A fitted model's guesses for possibly hypothetical materials.

[ML-r2SCAN+rVV10] P4/mmm FePt(001) on Fddd TiGe2(111): shortest distance across the interface = 2.42 Å
[ML-r2SCAN+rVV10] P41212 MgAs4(100) on P2/c ScNbO4(110): shortest distance across the interface = 1.95 Å
[ML-r2SCAN+rVV10] RbBr(100) [Fm-3m]/SrBiO₃(011) [P2₁/c]: shortest distance across the interface = 2.83 Å
[ML-r2SCAN+rVV10] P-3m1 MgBr2(0001) on C2/m Ga2O3(100): shortest distance across the interface = 3.24 Å
[ML-r2SCAN+rVV10] MgIn₂S₄(100) [Fd-3m]/ZnSiN₂(120) [Pna2₁]: shortest distance across the interface = 2.03 Å
[ML-r2SCAN+rVV10] Ta(110) [Im-3m]/Sc₅Si₃(10-10) [P6₃/mcm]: shortest distance across the interface = 2.58 Å
[ML-r2SCAN+rVV10] Pt₂Si(101) [I4/mmm]/Ni₃Sn₄(001) [C2/m], lattice match 2: shortest distance across the interface = 2.42 Å
[ML-r2SCAN+rVV10] La₄Ti₃O₁₂(10-14) [R-3]/CaMoO₄(001) [I4₁/a]: shortest distance across the interface = 2.22 Å
[ML-r2SCAN+rVV10] RuO₂(101) [P4₂/mnm]/BaTiO₃(100) [P4mm]: shortest distance across the interface = 1.88 Å
[ML-r2SCAN+rVV10] GdTaO₄(11-1) [P2/c]/HgCdTe₂(100) [P-4m2] [zincblende (110)]: shortest distance across the interface = 2.32 Å
[ML-r2SCAN+rVV10] TaP(103) [I4₁md]/CsPbF₃(100) [Pm-3m]: shortest distance across the interface = 1.92 Å
[ML-r2SCAN+rVV10] Ta₂Ni(110) [I4/mcm]/Xe(111) [Fm-3m]: shortest distance across the interface = 3.24 Å